Output of a DFT surrogate (not first-principles results):

CdS$_{0.0625}$Se$_{0.9375}$–In$_{0.25}$Al$_{0.75}$Sb heterointerface, (001) orientation, at the in-plane lattice constant of InAs | ML-HSE06 + SOC (remark: this method failed a lab check) | hole barrier from the first layer into the second: -1.34 eV
Mg$_{4}$Al$_{2}$Te$_{7}$ [Cc], at T = 300 K | ML-r2SCAN | isotopically pure lattice thermal conductivity: 3.4 W/(m K)
tetragonal CuInS$_{2}$(110) grown on GaSe(0001) (P6$_{3}$/mmc) | ML-r²SCAN+rVV10 with HSE06 band edges | valence offset (film less substrate): -0.11 eV
In$_{4}$GeTe$_{7}$ [Pc] | ML-r²SCAN+rVV10 | mean electron mass: 0.43 m_e
Ir$_{59}$Zr$_{25}$Ta$_{16}$ metallic glass | ML-r2SCAN (remark: a learned potential made the glass) | density: 14.41 g/cm³
RbBaNpS$_{4}$ [I4mm], (102) face | ML-r²SCAN+rVV10 | ionization energy: 4.58 eV
Li$_{6}$Zn$_{9}$N$_{8}$ [Imm2] | ML-r2SCAN | bulk modulus: 130 GPa
Fddd TiSi2(001) on R-3m Ge4As2Te7(0001) | ML-r²SCAN+rVV10 with HSE06 band edges (remark: this method failed a lab check) | electron barrier: 0.01 eV